Machine-learning estimates, not calculations

ML-predicted HSE06 gives Li_Sc–V_Sc pair with charge -5 in Sc2O3 [Ia-3] (bixbyite) a long-range migration barrier of 1.89 eV.
ML-HSE06 predicts that K migration by the vacancy mechanism in SiC [P63mc] (4H, on C's site, paired with a vacancy of C, charge -3) has a long-range migration barrier of 4.22 eV.
surrogate HSE06 gives the -2 state of Nb substituting Ga and migrating via a Ga vacancy in wurtzite GaN a migration barrier of 2.62 eV.
ML-r2SCAN gives C interstitial in charge state -2 in ZnO (wurtzite) a migration enthalpy of 1.44 eV.
surrogate r2SCAN gives migration of interstitial ruthenium in In2O3 [Ia-3] (bixbyite, charge +3) an energy barrier for diffusion (excluding formation) of 1.79 eV.
estimated r2SCAN predicts that interstitial Sb, q = +1 in Ge (diamond-cubic) has a migration barrier of 0.91 eV.
ML-predicted HSE06 gives interstitial Fe with charge +2 in Si3N4 [P63/m] (β-phase) a migration barrier of 0.3 eV.
ML-predicted r2SCAN gives diffusing Ge interstitials, q = +4 in YF3 (orthorhombic) a long-range migration barrier of 1.92 eV.
ML-HSE06 gives interstitial Mo with charge +1 in BAs (zinc-blende) a rate-limiting migration barrier of 1.87 eV.
ML-estimated r2SCAN gives Co_int with charge +1 in BN (zinc-blende) a migration enthalpy of 1.76 eV.
estimated r2SCAN gives Si migration by the interstitial mechanism in ZrO2 [P21/c] (monoclinic, charge 0) a long-range migration barrier of 2.31 eV.
ML-r2SCAN predicts that Mg_C–V_C pair carrying total charge -4 in diamond has a long-range migration barrier of 7.21 eV.
estimated r2SCAN gives F_Ni–V_Ni pair in NiSi (orthorhombic) a hopping barrier for long-range diffusion of 2.07 eV.
ML-predicted r2SCAN predicts that the Mo_In-V_In pair in charge state -2 in zinc-blende InP has a rate-limiting migration barrier of 1.91 eV.
estimated HSE06 gives W atom at an interstitial site with charge +4 in β-Ga2O3 a migration barrier of 1.37 eV.
ML-estimated r2SCAN gives In on the Ag site paired with a Ag vacancy in fcc Ag a kinetic barrier to long-range diffusion of 0.68 eV.